{"formula": "tetragonal Ca5Ir3(101) slab", "sg": "No. 140", "xc": "ML-DFT (r2SCAN)", "work function [eV]": 2.80}
{"formula": "orthorhombic Ba4PuS6", "sg": "No. 47", "xc": "ML-DFT (r2SCAN)", "remark": "without LO-TO splitting", "highest optical phonon frequency at Γ [cm-1]": 286}
{"formula": "CuZn(110) on Sr2TiO4(001) (K2NiF4 structure)", "xc": "ML-r2SCAN+rVV10", "remark": "this method failed a lab check", "interfacial work of separation [J/m²]": 0.91}
{"formula": "rhombohedral CrIr2Pd", "sg": "No. 166", "case": "single Ir ↔ Cr site swap, charge: 0", "xc": "ML-DFT (r2SCAN)", "formation energy of a pair of neighbouring anti-site defects [eV]": 0.47}
{"formula": "monoclinic Ag2Hg3S4", "sg": "No. 14", "xc": "ML-hybrid DFT (HSE06)", "estimated bandgap energy [eV]": 1.49}
{"formula": "P63/mmc Mg(10-11)/P6322 BaAl2O4(10-10) stack, lattice match 2", "xc": "ML-r2SCAN+rVV10", "remark": "this method failed a lab check", "interfacial work of separation [J/m²]": 1.42}
{"formula": "hexagonal Ti", "sg": "No. 194", "case": "dilute-limit Ga incorporation", "xc": "ML-DFT (r2SCAN)", "impurity solution energy relative to its pure element [eV]": -1.15}
{"formula": "TlNiF5", "sg": "C2/c", "case": "(100) surface", "xc": "ML-DFT (r2SCAN)", "ionization energy [eV]": 8.23}
{"formula": "CdZnTe2(110)–TiSe interface", "xc": "ML-DFT (r2SCAN)", "γ_int [J/m²]": 0.57}
{"formula": "O-terminated diamond(111)–YAu interface", "xc": "ML-r2SCAN with HSE06 band edges", "remark": "this method failed a lab check", "electron injection barrier [eV]": 4.48}
{"formula": "P6/mmm YSi2(10-10) contact to 6H SiC(0001)B", "xc": "ML-r2SCAN+rVV10 with HSE06 band edges", "remark": "this method failed a lab check", "electron injection barrier [eV]": 1.06}
{"formula": "6H-SiC(000-1)–Ti2Ga interface", "xc": "ML-DFT (r2SCAN)", "γ_int [J/m²]": 1.12}